# Approximate values from a learned model for known or invented materials

Calculations on amorphous Sb58Sc29Al13 oxide with ML-DFT-r2SCAN (remark: a learned potential made the glass) yield a formation energy of -2.41 eV/atom.
With ML-r²SCAN+D3, we obtain for amorphous As42Si14Se44 (remark: a learned potential made the glass) a formation energy of -0.12 eV/atom.
With ML-r²SCAN+D3, we obtain for amorphous Ge30Sb13Se43Te14 (remark: a learned potential made the glass) a formation energy of -0.11 eV/atom.
With ML-DFT-r2SCAN, we obtain for amorphous 78SiO2–17.7Al2O3–4.3La2O3 (mol%) (remark: a learned potential made the glass) a formation energy of -3.02 eV/atom.
With ML-DFT-r2SCAN, we obtain for a-Ti0.55Si0.45O1.128N0.581 (remark: a learned potential made the glass) a formation energy of -2.24 eV/atom.
With ML-DFT-r2SCAN, we obtain for amorphous 81.5SiO2–12.7MgO–5.8Y2O3 (mol%) (remark: a learned potential made the glass) a formation energy of -3.00 eV/atom.
Calculations on amorphous 91.3SiO2–4.3Al2O3–4.3Y2O3 (mol%) with ML-DFT-r2SCAN (remark: a learned potential made the glass) yield a formation energy of -2.99 eV/atom.
With ML-DFT-r2SCAN, we obtain for a-Si0.7Y0.2Ta0.1O1.347N0.402 (remark: a learned potential made the glass) a formation energy of -2.60 eV/atom.
With ML-r²SCAN+D3, we obtain for a-Ge12Sb4Te53S31 (remark: a learned potential made the glass) a formation energy of -0.03 eV/atom.
Calculations on a-S27Al14Se42Sb17 with ML-r²SCAN+D3 (remark: a learned potential made the glass) yield a formation energy of -0.35 eV/atom.
With ML-DFT-r2SCAN, we obtain for a-Si0.86Ti0.08Y0.06O1.068N0.601 (remark: a learned potential made the glass) a formation energy of -2.22 eV/atom.
Calculations on amorphous 33.3Y2O3–41.3SrO–25.3SiO2 (mol%) with ML-DFT-r2SCAN (remark: a learned potential made the glass) yield a formation energy of -3.43 eV/atom.
Calculations on amorphous Si66La28Al6 oxide with ML-DFT-r2SCAN (remark: a learned potential made the glass) yield a formation energy of -3.17 eV/atom.
Calculations on a-Y0.35Si0.27Ti0.19Al0.19O0.865N0.577 with ML-DFT-r2SCAN (remark: a learned potential made the glass) yield a formation energy of -2.53 eV/atom.
Calculations on a-Si0.53La0.41Sr0.06O1.583N0.101 with ML-DFT-r2SCAN (remark: a learned potential made the glass) yield a formation energy of -3.20 eV/atom.
With ML-DFT-r2SCAN, we obtain for a-Si0.6Mg0.29Ti0.11O1.022N0.459 (remark: a learned potential made the glass) a formation energy of -2.32 eV/atom.
Calculations on amorphous 79.6SiO2–10.5Al2O3–9.9TiO2 (mol%) with ML-DFT-r2SCAN (remark: a learned potential made the glass) yield a formation energy of -2.96 eV/atom.
With ML-DFT-r2SCAN, we obtain for amorphous Se56Ta44 oxynitride with 18% N (remark: a learned potential made the glass) a formation energy of -1.96 eV/atom.
Calculations on amorphous Ta71Sb29 oxide with ML-DFT-r2SCAN (remark: a learned potential made the glass) yield a formation energy of -2.58 eV/atom.
Calculations on amorphous 40.8Al2O3–49.3SiO2–9.9MgO (mol%) with ML-DFT-r2SCAN (remark: a learned potential made the glass) yield a formation energy of -3.03 eV/atom.
Calculations on amorphous Sb24As3Te32S41 with ML-r²SCAN+D3 (remark: a learned potential made the glass) yield a formation energy of -0.06 eV/atom.
With ML-DFT-r2SCAN, we obtain for amorphous 72.2SiO2–24.7MgO–3.1Ta2O5 (mol%) (remark: a learned potential made the glass) a formation energy of -2.91 eV/atom.
With ML-r²SCAN+D3, we obtain for a-Sb13S7Te55Se25 (remark: a learned potential made the glass) a formation energy of 0.03 eV/atom.
With ML-DFT-r2SCAN, we obtain for amorphous 84.4MgO–8.1Al2O3–7.5Sc2O3 (mol%) (remark: a learned potential made the glass) a formation energy of -2.93 eV/atom.
With ML-r²SCAN+D3, we obtain for a-Ge13Sb9Te63Se15 (remark: a learned potential made the glass) a formation energy of 0.02 eV/atom.
Calculations on amorphous 95.3SiO2–4.7La2O3 (mol%) with ML-DFT-r2SCAN (remark: a learned potential made the glass) yield a formation energy of -2.99 eV/atom.
Calculations on amorphous Al13Sb4Te83 with ML-r²SCAN+D3 (remark: a learned potential made the glass) yield a formation energy of -0.03 eV/atom.
With ML-DFT-r2SCAN, we obtain for a-Y0.52Si0.38La0.1O1.403N0.191 (remark: a learned potential made the glass) a formation energy of -3.24 eV/atom.
With ML-DFT-r2SCAN, we obtain for amorphous 64.9SiO2–27.7Sc2O3–5.4Al2O3–2Ta2O5 (mol%) (remark: a learned potential made the glass) a formation energy of -3.23 eV/atom.
With ML-r²SCAN+D3, we obtain for a-Si20As22Te26S32 (remark: a learned potential made the glass) a formation energy of -0.23 eV/atom.
Calculations on amorphous Sb52Mg39Ti5Al4 oxide with ML-DFT-r2SCAN (remark: a learned potential made the glass) yield a formation energy of -2.32 eV/atom.
With ML-DFT-r2SCAN, we obtain for amorphous 49.6SiO2–21.8Al2O3–20.3Y2O3–8.3La2O3 (mol%) (remark: a learned potential made the glass) a formation energy of -3.34 eV/atom.